Calculated results with some random noise added

Crystal, Symmetry, System, Functional, Remark, Result
4H-SiC, P63mc, O interstitial directly beside F at an interstitial site, approximate HSE06, -, binding energy for all-neutral constituents 1.63 eV
polar orthorhombic HfO2, -, N_O substitutional defect in the first coordination shell of Si occupying one Hf site, approximate HSE06, some electrons of N_O–Si_Hf(-2) may be the host's own, binding energy of the complex formed via N_O(-1) + Si_Hf(-1) → N_O–Si_Hf(-2) -0.08 eV
alpha-Al2O3, R-3c, F_O-N_O pair, approximate HSE06, F_O–N_O(+4) may not be converged; the host may rearrange around F_O–N_O(+4), +4/+3 thermodynamic level (from VBM) 0.43 eV
β-Ga2O3, C2/m, substitutional F on the O sublattice next to a Li atom occupying a Ga site, approximate HSE06, -, complex binding energy with E_F at the conduction band's bottom 1.74 eV
wurtzite GaN, -, Ge on Ga's site next to Mn on Ga's site, approximate HSE06, -, "complex binding energy, Ge_Ga(+1) + Mn_Ga(0) → Ge_Ga–Mn_Ga(+1) -0.1 eV"